Machine-learning estimates (not simulated directly)

Formula	Space group	Case	Functional	Remark	Result
CdP2	P43212	O on P's site	an ML model of the study of a defect (r²SCAN, against HSE06's band edges)	further charges may be stable	ΔH<sub>f</sub> of the defect at E<sub>F</sub> = E<sub>VBM</sub> + E<sub>g</sub>/2 in its most favorable growth limit 2.28 eV
LaAl0.75Sc0.25O3/BiAl0.25Sc0.75O3 on a (001) SrGeO3 substrate	-	-	an ML model of a dielectric-dependent hybrid with spin–orbit coupling	this method failed a lab check	conduction-band offset (BiAl<sub>0.25</sub>Sc<sub>0.75</sub>O<sub>3</sub> minus LaAl<sub>0.75</sub>Sc<sub>0.25</sub>O<sub>3</sub>) -1.50 eV
amorphous SiO2/HfO2 with an oxide layer of 50% Be and 50% Pm	-	-	ML-r2SCAN	a learned potential made the glass; this method failed a lab check; the HfO2 is largely crystalline	ΔV<sub>th</sub> -0.291 V
YCu3S3	R-3	(0001) surface	ML-r²SCAN+rVV10	-	surface energy per unit area 0.52 J/m^2